Estimated by a model fitted to DFT

TiN(100) (Fm-3m)/AgGaSe2(101) (I-42d)
functional: ML-estimated r2SCAN+rVV10
remark: this method failed a lab check: work of separation
work of separation: 0.7 J/m²

I4/mmm MoSi2(101) on Pm-3m YAg(111)
functional: ML-estimated r2SCAN+rVV10
work of separation: 3.2 J/m²

Pnma SrRuO3(010) on P4/mmm CuAu(001)
functional: ML-estimated r2SCAN+rVV10
work of separation: 3 J/m²

BaO(100) (Fm-3m)/La4Ti3O12(10-14) (R-3)
functional: ML-estimated r2SCAN+rVV10
work of separation: 0.8 J/m²

Hf5Ge3(10-10) (P6_3/mcm)/CaP(10-10) (P-62m)
functional: ML-estimated r2SCAN+rVV10
remark: this method failed a lab check: work of separation
work of separation: 3.2 J/m²

NbSi2(0001) (P6_222)/PbSe(111) (Fm-3m)
functional: ML-estimated r2SCAN+rVV10
remark: this method failed a lab check: work of separation
work of separation: 0.9 J/m²

NbP(001) (I4_1md)/WN(10-10) (P-6m2)
functional: ML-estimated r2SCAN+rVV10
work of separation: 4 J/m²

Y5Ge3(0001) (P6_3/mcm)/PbF2(111) (Fm-3m)
functional: ML-estimated r2SCAN+rVV10
remark: this method failed a lab check: work of separation
work of separation: 2.2 J/m²

Al3Sc(111)/Li2O(111) (antifluorite structure)
functional: ML-estimated r2SCAN+rVV10
remark: this method failed a lab check: a work of adhesion's change between two substrates
work of separation: 0.6 J/m²

Pm-3m TiRe(100) on Fm-3m MnO(100)
functional: ML-estimated r2SCAN+rVV10
remark: this method failed a lab check: work of separation
work of separation: 3.5 J/m²

Pt(110) (Fm-3m)/SrS2(112) (I4/mcm)
functional: ML-estimated r2SCAN+rVV10
remark: this method failed a lab check: work of separation
work of separation: 2 J/m²

RbAgO(101) (I4/mmm)/Ge2ON2(100) (Cmc2_1)
functional: ML-estimated r2SCAN+rVV10
work of separation: 1.5 J/m²

MnIr(112) (P4/mmm)/TmIn3(110) (Pm-3m)
functional: ML-estimated r2SCAN+rVV10
work of separation: 3 J/m²

Fd-3m C(100) on R-3m CdCl2(0001)
functional: ML-estimated r2SCAN+rVV10
work of separation: 0.7 J/m²

ZrAl3(001) (I4/mmm)/Li(100) (Im-3m)
functional: ML-estimated r2SCAN+rVV10
work of separation: 1.9 J/m²

YNi2(110) (Fd-3m)/DyH2(110) (Fm-3m)
functional: ML-estimated r2SCAN+rVV10
work of separation: 2.4 J/m²

Sr(10-10) (P6_3/mmc)/LaOF(101) (P4/nmm)
functional: ML-estimated r2SCAN+rVV10
remark: this method failed a lab check: work of separation
work of separation: 0.8 J/m²

CuZn(110)/Nb-terminated NbB2(0001) (aluminium diboride structure)
functional: ML-estimated r2SCAN+rVV10
remark: this method has passed no lab check, and failed one on pairs that react
work of separation: 4 J/m²

NiSb(10-10) (P6_3/mmc)/Sb2S3(101) (Pnma)
functional: ML-estimated r2SCAN+rVV10
remark: this method failed a lab check: work of separation
work of separation: 0.6 J/m²

TiN(001) on SiO2(100) (rutile structure)
functional: ML-estimated r2SCAN+rVV10
remark: this method failed a lab check: a work of adhesion's change between two substrates
work of separation: 0.6 J/m²

Pbcn W2C(101) on P-3m1 Hf2N2S(0001)
functional: ML-estimated r2SCAN+rVV10
remark: this method failed a lab check: work of separation
work of separation: 3.1 J/m²

KHoS2(10-14) (R-3m)/Sr2Nb2O7(010) (Cmc2_1)
functional: ML-estimated r2SCAN+rVV10
work of separation: 0.8 J/m²

Cr5B3(101) (I4/mcm)/W2B(001) (I4/mcm)
functional: ML-estimated r2SCAN+rVV10
work of separation: 6.7 J/m²

P21/m TiS3(001) on Fddd InOF(100)
functional: ML-estimated r2SCAN+rVV10
work of separation: 0.3 J/m²